{"formula": "Pd(100) on cubic HfO2(111)", "xc": "ML-r2SCAN+rVV10 with HSE06 band edges", "remark": "this method failed a lab check", "Ec − EF at the interface [eV]": 2.53}